Estimates, from a fitted model

Each compound, then its ML-estimated thermal conductivity [W m⁻¹ K⁻¹]
ZrS0.39Se1.61: 5.1
SrCdGe (P-62m): 1.5
IrSi₂: 44
SSnZr: 20
Ag₃P₇Si (P2₁/m, #11): 1.6
GaO₈SbSr₄: 1.7
LiLuS₈W₂: 1.8
KEu(WSe4)2: 1.0
SrSnAg2Se4: 0.49
Cl₂LiLuS: 2.0
SrCu₂Sb₀.₂As₁.₈: 13
CsF₇Yb₂: 1.8
SbSe₃Tl₃: 0.32
CoPTe₃: 2.5
O₂Sb₇Zn₁₂: 2.0
NdO₃SbSe₂Si: 1.8
InS5 (Cmcm): 1.7
Yb3Fe5O12: 5.2
Cu0.55Ag0.4In0.5Sb0.5Te2: 0.80
BiCl₂NPd (Cmcm, #63): 1.9
I₆K₃Y: 0.67
S₃Tl₂: 0.74
Bi₂CdNa₂S₅: 0.72
FeMnO3: 6.5